Machine-learning estimates, not calculations

{"formula": "monoclinic HfO2", "case": "nearest-neighbor pair of a Fe atom at an interstitial site and Mg on the Hf site", "xc": "estimated HSE06", "remark": "shallow levels aren't counted", "energy of the -1/-2 transition above the valence band top [eV]": 4.29}
{"formula": "α-GaN", "case": "complex of substitutional P on the Ga sublattice and the Ga vacancy", "xc": "ML-estimated HSE06", "remark": "shallow levels aren't counted", "transition level above valence band (+2/+1) [eV]": 0.46}